Calculated results with some random noise added

| formula | symmetry | system | functional | E_m (3D) [eV] |
|---|---|---|---|---|
| InP | F-43m | F migration by the interstitial mechanism, zinc-blende, charge -1 | approximate r2SCAN | 1.44 |